To the reader: each result here is what a machine-learned model estimates the named functional would give, not a calculation or measurement. Some random noise has been added.

The surrogate r2SCAN meta-GGA number for the segregation energy of the W_i defect placed at the YS (relaxed from COD 1539528)-on-Si(111) interface (remark: an idealized interface) is -0.9 eV.
Estimated work of separation after relaxation for Mg(0001) on V-terminated A15-structured V₃Si(001) with B at an areal density of 6.4 nm^-2 trapped beneath the film (remark: this method has passed no lab check, and failed one on pairs that react) (surrogate r2SCAN+rVV10): 2.19 J m-2.
Modelling the Bi(As)-Cu(i) complex in gallium(III) arsenide with surrogate HSE06 hybrid DFT, one finds that the pair binding energy (neutral pair from neutral constituents, positive if bound) is 0.17 eV.
System: interstitial B next to interstitial N in diamond-cubic Ge (Fd-3m); functional: surrogate HSE06 hybrid DFT; binding energy (positive if they attract) (between neutral defects): about 3.5 eV.
Evaluating the binding energy (positive if they attract) (between neutral defects) for hafnium-site platinum neighboring hafnium-site lithium (PtHf–LiHf) in monoclinic ordered Hf0.5Zr0.5O2 (Pc, ordered arrangement of the alloy atoms) with surrogate HSE06 hybrid DFT gives 0.87 eV.
The table lists the surrogate r2SCAN+rVV10 impurity-modified work of separation for W(110) on TaN(101̄0) (tungsten carbide type) with 3.6e14 B atoms per square centimetre trapped beneath the film (remark: this method has passed no lab check, and failed one on pairs that react) as 3.0 J m-2.
In surrogate HSE06 hybrid DFT, the binding energy (positive = bound) for neutral defects associated with the (V_O–Ruᵢ) defect complex in wurtzite zinc(II) oxide (P6₃mc, no. 186) is 1.84 eV.
This section concerns Sb at a site normally held by Si at the interface between Ni₂Ga₃ and Si(110) (remark: an idealized interface), whose segregation energy per dopant atom in surrogate r2SCAN meta-GGA is -0.9 eV.
The surrogate r2SCAN meta-GGA prediction for the segregation energy (dopant energy at the best interface site minus that inside the semiconductor) of Be substituting for Si at an interface site in the amorphous Sc₀.₆La₀.₄O₁.₅/Si(100) stack (remark: an idealized interface; a learned potential made the glass) is -0.72 eV.
[surrogate HSE06 hybrid DFT] The pairing energy for neutral pair from neutral constituents (positive if bound) for Mn on Al's site next to interstitial H in theta-Al2O3 (C2/m) is about 1.6 eV.
The short answer is that the surrogate HSE06 hybrid DFT binding energy (positive if they attract) (between neutral defects) for Te on O's site next to interstitial Al in ZrSiO4 (I41/amd) is -0.2 eV.
Entry for the Nb(110)/FeB-structured HfSi(210) boundary decorated with 1.2e15 atoms/cm² of Cl (remark: not checked against measurements): surrogate r2SCAN meta-GGA relaxed work of separation (impurity left on the energetically preferred surface) = 0.8 J m-2.
The association energy for neutral pair from neutral constituents (isolated defects minus complex) that surrogate HSE06 hybrid DFT assigns to an Ag–Mn defect pair (Ag_i–Mn_Si) in zinc-blende Si0.5Ge0.5 (ordered mixed crystal) is 1.9 eV.
